Estimates, from a fitted model

For each compound: ML-estimated electrical resistivity [μΩ cm]; ML-estimated volume per atom V₀ [Å³]; ML-estimated formation enthalpy [eV per atom]; ML-estimated shear modulus [GPa]; ML-estimated highest zone-centre phonon frequency [cm⁻¹]
P3W2 (C2/m) = 100 14.9 -0.45 118 500
CaMg2Pt (Cmcm) = 18.2 22 -0.62 24.1 270
Nb7Mn3B8 = 43.5 11.1 -0.70 187 700
Zr2SeN = 54 15.9 -1.74 93 480
Ti0.01Zr0.99B2 = 8.6 10.2 -1.08 237 790
Cr3NiN = 104 11.0 -0.25 103 620
Na5Mg3N = 15.2 27 -0.14 8.9 400
TeSn3 = 44.9 29 -0.18 17.6 120
Na0.5Al0.98Ga0.014Si1.5 = 122 20 -0.09 27.6 480
LuZnSb = 51 23 -0.69 40.0 180
NaLi = 8.9 29 -0.03 2.85 250
TiMoC = 42.9 12.2 -0.62 126 640
BAl = 4.68 10.4 -0.12 84 810
TbPt3Si = 82 17.1 -1.07 68 360
Sc5As4Se = 43.9 20 -1.60 60 260
NdSiB3 = 34.0 12.4 -0.60 107 960
TbCoB = 66 14.9 -0.44 52 610
La2Co3Nd5 = 172 27 -0.14 13.4 170
RbNi2Te2 = 170 25 -0.49 13.3 230
YbSi3Pt = 59 17.3 -0.72 57 400
Zr5Al0.61Si2.39 = 86 19.2 -0.85 81 390
Ce8Ni18As11 = 125 16.1 -0.83 49.4 260
Mo9Se8 = 372 19.7 -0.48 27.8 300
La0.34Lu0.66As = 121 25 -1.58 51 200